Estimates, from a fitted model

Columns: ML-estimated bandgap [electron-volts]; ML-estimated thermal conductivity [W m⁻¹ K⁻¹]; ML-estimated melting point [K]
BaTa2Bi2S9: 1.3, 0.71, 1331
Cs2CdO2: 3.1, 1.03, 952
ErBi0.98Y0.02W2O9: 3.3, 1.45, 1480
BaSe0.94S0.06: 3.4, 3.47, 2051
Ba0.15Sc0.85AsO3: 4.1, 2.59, 1344
KTi2BiS6: 1.2, 0.79, 1126
La0.9Ce0.1P3O9: 7.7, 3.16, 1218
EuTi2(PO5)2: 2.6, 2.45, 1521